Estimates for ideal, clean interfaces

Pm-3m NbIr3(110) on I-42d CuAlS2(101) by estimated r2SCAN+rVV10 (remark: this method failed a lab check: work of separation) -> work of separation 2.29 J/m2
Pm-3m CsAu(110) on Pnma GeS(001) by estimated r2SCAN+rVV10 -> work of separation 0.62 J/m2
P6/mmm VB2(10-11) on Fm-3m Ni(111) by estimated r2SCAN+rVV10 -> work of separation 4.14 J/m2
fcc Co (111) covered by Ti3O (10-11) by estimated r2SCAN+rVV10 -> work of separation 4.09 J/m2
CaBr2 (100) covered by monoclinic ZrO2 (110) by estimated r2SCAN+rVV10 -> work of separation 0.51 J/m2
cubic CdS (100) covered by Co2FeAl (100) by estimated r2SCAN+rVV10 (remark: this method failed a lab check: work of separation) -> work of separation 2.47 J/m2
Pnnm NiSb2(010) on Ibam SiS2(010) by estimated r2SCAN+rVV10 (remark: this method failed a lab check: work of separation) -> work of separation 0.23 J/m2
R-3m PdCoO2(0001) on Pnma GaO2H(100) by estimated r2SCAN+rVV10 (remark: this method failed a lab check: work of separation) -> work of separation 1.47 J/m2
CaAg (001) covered by YGa2 (10-11) by estimated r2SCAN+rVV10 -> work of separation 2.01 J/m2
K2PtS2 (001) covered by Pd (110) by estimated r2SCAN+rVV10 (remark: this method failed a lab check: work of separation) -> work of separation 0.72 J/m2
SnF3 (100) covered by InGaSb2 (001) [zincblende (100)] by estimated r2SCAN+rVV10 -> work of separation 0.55 J/m2
Be(0001) on TaSi2(0001) (C40 structure) by estimated r2SCAN+rVV10 (remark: this method has passed no lab check, and failed one on pairs that react) -> work of separation 3.08 J/m2